| crystal | symmetry | method | resistivity at 300 K [μΩ cm] |
|---|---|---|---|
| orthorhombic HfMn2O | Pnna, No. 52 | ML-r2SCAN | 88 |
| trigonal Na2Sc9B16 | P-3m1, No. 164 | ML-r2SCAN | 21 |
| rhombohedral Ti2Be2C3 | R-3m, No. 166 | ML-r2SCAN | 14 |
| orthorhombic Hf2Ni6ZnAl8Si | Imma, No. 74 | ML-r2SCAN | 20 |
| trigonal LiRhTe2 | P-3m1, No. 164 | ML-r2SCAN | 68 |
| tetragonal TiNiPd5 | P4/mmm, No. 123 | ML-r2SCAN | 17 |
| rhombohedral SrMgPd4Sb2 | R-3m, No. 166 | ML-PBEsol + spin-orbit coupling | 31 |
| cubic Li2PtZn | F-43m, No. 216 | ML-r2SCAN | 7 |
| cubic Ba9Mg6Ga2Bi3N4 | Pm-3m, No. 221 | ML-r2SCAN | 93 |
| monoclinic NiBBi | C2/m, No. 12 | ML-PBEsol + spin-orbit coupling | 22 |
| CaZn4 | I4/mmm | ML-r2SCAN | 11 |
| tetragonal Zr6Pd2Au | I4/mmm, No. 139 | ML-r2SCAN | 32 |
| rhombohedral Hf10Zr3Mn2Au5N5 | R3, No. 146 | ML-r2SCAN | 90 |
| triclinic Y4Lu2Hf2BC3 | P-1, No. 2 | ML-PBEsol | 89 |
| monoclinic NbPd2Pt4 | C2/m, No. 12 | ML-r2SCAN | 30 |
| tetragonal Th2Sb3Se | P4mm, No. 99 | ML-r2SCAN | 25 |
| cubic LaScRhAg | F-43m, No. 216 | ML-r2SCAN | 34 |
| VNb2Se4 | C2/m | ML-PBEsol | 167 |
| orthorhombic TcRuB2 | Cmcm, No. 63 | ML-PBEsol | 21 |
| trigonal La3Th2Ge3 | P-31m, No. 162 | ML-PBEsol | 123 |
| tetragonal Al15In6Ni2P9Rh2 | P422, No. 89 | ML-r2SCAN | 60 |
| SrCd2 | I41/amd | ML-r2SCAN | 33 |
| cubic La3SnF | Pm-3m, No. 221 | ML-r2SCAN | 48 |
| orthorhombic Sr2Ni3Ge5 | Ibam, No. 72 | ML-r2SCAN | 37 |
| tetragonal GdFe5Co6Si2B4 | P-42m, No. 111 | ML-r2SCAN | 44 |
| Li2Y6N7 | R-3m | ML-PBEsol | 78 |
| tetragonal Mo4Au5 | I4/mmm, No. 139 | ML-PBEsol | 25 |
| tetragonal MgPd3 | I4/mmm, No. 139 | ML-r2SCAN | 20 |
| cubic Ir2NbSn | Fm-3m, No. 225 | ML-r2SCAN | 123 |
| hexagonal HfTa2AlC2 | P63/mmc, No. 194 | ML-r2SCAN | 18 |
| TaTi2C | Cmcm | ML-r2SCAN | 29 |
| rhombohedral Bi3Se4 | R-3m, No. 166 | ML-PBEsol + spin-orbit coupling | 102 |